{"formula": "Zn2GeS4", "sg": "I-42m", "case": "neutral S vacancy, S-rich", "xc": "ML-r²SCAN", "defect formation energy [eV]": 2.28}
{"formula": "amorphous Ge37Sb21Se42", "xc": "ML-r2SCAN+rVV10", "remark": "a learned potential made the glass", "formation energy [eV/atom]": -0.06}
{"formula": "orthorhombic platinum dioxide", "sg": "Pnnm, #58", "case": "N on the O site (N_O)", "xc": "ML-r2SCAN with HSE06 band edges", "remark": "further charges may be stable", "(1+/0) defect level above the top of the valence band [eV]": 0.32}
{"formula": "Pm-3m KMgH3(110) on P31c Si3N4(10-10)", "xc": "ML-r2SCAN+rVV10", "remark": "this method failed a lab check", "interfacial work of separation [J/m2]": 2.63}